At the ML model of a dielectric-dependent hybrid + spin-orbit coupling level, KNbO3/PbHfO3 on PbHf0.75Sn0.25O3(001) (remark: this method failed a lab check) shows a valence band offset ΔEv (positive if lower in PbHfO₃) of -0.45 eV.

At the ML-DFT-r2SCAN level, AlCdCuS₃ [Cm] (temperature: 300) shows a Tr(κL)/3 of the isotopically pure material at 300 K (BTE, r2SCAN functional) of 5.8 W m-1 K-1.

At the ML-DFT-r2SCAN level, the interface between AlCr and ZrO₂ (remark: a learned potential made the glass; this method failed a lab check) shows an EWF of 3.65 eV.

At the ML-r2SCAN with HSE06 band edges level, Na on Zn's site in CdZn4O5 [I-4m2] (in the growth that favours it most) (remark: further charges may be stable) shows a defect formation energy E^f for a mid-gap Fermi level of 1.30 eV.

According to ML-DFT-r2SCAN, the interface between Al₃Lu and HfO₂ (remark: a learned potential made the glass) has an ideal work of separation with unrelaxed surfaces of 2.34 J m⁻².

According to ML-DFT-r2SCAN, Sr₆CaZrNd₆O₁₈ [R3̄] has an electronic dielectric constant of 3.81.

At the ML-r2SCAN+rVV10 with HSE06 band edges level, Li_Be in BeZn₃Te₄ [P4̄3m] (in the growth that favours it most) (remark: further charges may be stable) shows a defect formation energy E^f for a mid-gap Fermi level of -0.49 eV.

According to ML-r2SCAN+rVV10, amorphous (ZnO)₀.₇₅(In₂O₃)₀.₀₈₇(WO₃)₀.₁₆₃ (remark: a learned potential made the glass) has a density of 6.26 g/cc.

At the ML-r2SCAN+rVV10 level, BiY₃Tl₄S₈ [P1] shows a hole effective mass of 0.47 m_e.

According to ML-DD-r2SCANH with spin-orbit coupling, Ba₁₆TeO₁₇ [P2₁/m] has a predicted bandgap of 2.68 eV.

According to ML-DFT-r2SCAN, the interface between Pd and Al₂O₃ (remark: a learned potential made the glass; this method failed a lab check) has an EWF of 5.08 eV.

At the ML-DFT-r2SCAN level, Si5FeRu4 [P-62m] shows a bulk modulus of 237 GPa.

According to ML-DFT-r2SCAN, a dilute Ca solute in manganese metal [Im3̄m] has an enthalpy of solution from the pure element of 2.07 eV.

At the ML-r2SCAN+U level, a TiNa₂Ba₂O₆(011̄) slab [P1̄] shows a specific surface energy of 0.61 J m⁻².

According to ML-r2SCAN+rVV10, Re(0001) on top of LaOCl(001) (remark: this method failed a lab check) has an ideal work of separation (W_sep) of 0.59 J m⁻².

According to ML-DFT-r2SCAN, the Hf₂Cu–F-terminated diamond(110) interface has an interfacial energy γ of -3.74 J m⁻².